Estimates for ideal, clean interfaces

Calculations on P-31m Li2ZrF6(10-10) on P42/ncm AuI(001) with surrogate r2SCAN+rVV10 yield a work of separation of 0.2 J/m².
Calculations on the MoB (110) (α-MoB type)/Nb (110) interface with surrogate r2SCAN+rVV10 (remark: this method has passed no lab check, and failed one on pairs that react) yield a work of separation of 4.4 J/m².